Learned estimates of DFT results for known or invented materials (not calculations).

[ML-r²SCAN+U and HSE06] orthorhombic Sr2YCu2CoO7 (space group #46): optical dielectric constant = 4.69
[ML-r²SCAN] orthorhombic Sc2AlN3 (space group #36): optical dielectric constant = 6.02
[ML-r²SCAN] Lu6Ga3BiO15 (space group Cmc21): optical dielectric constant = 4.20
[ML-r²SCAN] triclinic CaTi4Sn3O12 (space group #2): clamped-ion permittivity ε_∞ computed with the r2SCAN functional = 5.61
[ML-r²SCAN] RbBa3AlCr2O12 (space group P1): optical dielectric constant = 3.18
[ML-HSE06] triclinic Ca3Ni4Sb3As6O27 (space group #2): optical dielectric constant = 3.60
[ML-HSE06] trigonal SrMn5P2O14 (space group #164): optical dielectric constant = 4.62
[ML-HSE06] monoclinic CsCd2Br5 (space group #11): optical dielectric constant = 3.40
[ML-HSE06] triclinic Fe(O2)F3 (space group #2): optical dielectric constant = 2.28
[ML-r²SCAN] Ca4SnS5 (space group I4/mmm): clamped-ion permittivity ε_∞ computed with the r2SCAN functional = 8.7
[ML-r²SCAN] orthorhombic Tl2Zn3S4 (space group #21): optical dielectric constant = 6.90
[ML-r²SCAN] orthorhombic CdBeOS (space group #63): optical dielectric constant = 4.98
[ML-r²SCAN] monoclinic Rb3Fe2GaO6 (space group #8): clamped-ion permittivity ε_∞ computed with the r2SCAN functional = 3.41
[ML-r²SCAN] hexagonal Be(OH)I (space group #186): optical dielectric constant = 3.48
[ML-r²SCAN] triclinic H20C26NO5 (space group #2): clamped-ion permittivity ε_∞ computed with the r2SCAN functional = 3.27
[ML-HSE06] monoclinic Na4Ni2PbSe2O9 (space group #14): optical dielectric constant = 3.47
[ML-r²SCAN] monoclinic Sr3CdTa2O9 (space group #5): optical dielectric constant = 4.12
[ML-r²SCAN] monoclinic SrTi(PO4)2 (space group #12): optical dielectric constant = 3.28
[ML-HSE06] rhombohedral In3AsS3 (space group #160): optical dielectric constant = 6.84
[ML-HSE06] Ca2Hf2O5(OH)2·H2O (space group Fdd2): optical dielectric constant = 3.26
[ML-HSE06] monoclinic SrBe6ON4 (space group #15): optical dielectric constant = 4.06
[ML-r²SCAN+U and HSE06] monoclinic K4Fe2O5 (space group #14): optical dielectric constant = 3.03
[ML-r²SCAN] orthorhombic Sr2GaSbO5 (space group #62): clamped-ion permittivity ε_∞ computed with the r2SCAN functional = 3.81
[ML-r²SCAN] Sr3Si2P4 (space group P21/c): optical dielectric constant = 7.94
[ML-r²SCAN] Ba6CdNi2W3O18 (space group P-3m1): optical dielectric constant = 4.64
[ML-HSE06] orthorhombic CaAg2GeSe4 (space group #23): optical dielectric constant = 7.06
[ML-HSE06, on the structure from r²SCAN+U] SnMo5O8 (space group P21/c): optical dielectric constant = 9.7
[ML-HSE06, on the structure from HSEsol] monoclinic YNbF6 (space group #11): high-frequency dielectric constant (HSE06) = 2.46
[ML-r²SCAN] orthorhombic Na2ZnSe2 (space group #72): clamped-ion permittivity ε_∞ computed with the r2SCAN functional = 4.62
[ML-HSE06] KAl2Tl4F11 (space group P31c): optical dielectric constant = 2.77
[ML-HSE06] tetragonal Ba2Ag2TeSeF2 (space group #99): optical dielectric constant = 5.19
[ML-r²SCAN] triclinic Na8LiGe3B15N4O3 (space group #2): optical dielectric constant = 5.10